Neural-network predictions (not simulated directly):

ML-hybrid DFT (HSE06) run on RbK2BO3 [Pmmn] finished: n = 1.557
ML-hybrid DFT (HSE06) run on O6 Ra2 Sr1 W1 [R-3] finished: n = 1.97
ML-hybrid DFT (HSE06) run on B5 Br2 Ca6 Cd4 F3 N10 [Pnma] finished: n = 1.88
ML-hybrid DFT (HSE06) run on Bi1 Cl1 S1 [Pnma] finished: n = 2.63
ML-r2SCAN+U and PBEsol+U run on Cr1 O6 Pt1 Ta1 [P42nm] finished: n = 2.79
ML-DFT (r2SCAN) run on Ca1 In3 O7 Y1 [P21] finished: n = 2.02
ML-DFT (r2SCAN) run on langasite-type La3Ga5ZrO14 finished: n = 1.96
ML-hybrid DFT (HSE06) run on Cl4 H2 N3 Rb15 [P-1] finished: n = 1.75
ML-DFT (r2SCAN) run on O24 P6 Ra1 Zr4 [R-3] finished: n = 1.71
ML-hybrid DFT (HSE06) run on Cl3 F5 Te1 Ti1 [Cm] finished: n = 1.71
ML-hybrid DFT (HSE06) run on Mo2 O12 P2 Sr1 [P21/c] finished: n = 1.80
ML-hybrid DFT (HSE06) run on K1 Rb1 Te1 [P4/nmm] finished: n = 1.85
ML-DFT (r2SCAN) run on Eu1 Ge2 K1 O6 [C2/c] finished: n = 1.86
ML-LDA, of the electrons alone, at long wavelengths run on O6 Sr1 V2 [C222] finished: n = 1.93
ML-r2SCAN, of the electrons alone, at long wavelengths run on Hg1 Se2 Te2 Tl2 [I-4] finished: n = 3.75
ML-hybrid DFT (HSE06) run on Bi1 K3 O3 [I-43m] finished: n = 1.70